BAuF6 [C2/m, monoclinic] / ML-r2SCAN+rVV10 / electron density of states mass 11.6 m_e